Estimated by a model fitted to DFT

formula & theory & remark & work of separation [J/m²] \\
\hline
Cmcm LaRh(010) on Pmmn Cu3Ge(100) & ML-r2SCAN+rVV10 & - & 1.94 \\
Fm-3m Al(100) on P-3m1 SnS2(0001) & ML-r2SCAN+rVV10 & this method failed a lab check: work of separation & 1.64 \\
TiB(101)/Pt$_{2}$Si$_{3}$(10-10) interface & ML-r2SCAN+rVV10 & - & 4.22 \\
Pt$_{3}$Ge(101)/HfIr$_{3}$(110) interface & ML-r2SCAN+rVV10 & - & 4.27 \\